Estimates for ideal, clean interfaces

| Compound | Method | Remark | Work of separation [J/m²] |
|---|---|---|---|
| I4/m Nb5Se4(110) on Fd-3m Ge(111) | estimated r2SCAN+rVV10 | this method failed a lab check: work of separation | 1.2 |
| LaSe(100)/TaBO4(110) interface | estimated r2SCAN+rVV10 | this method failed a lab check: work of separation | 1.2 |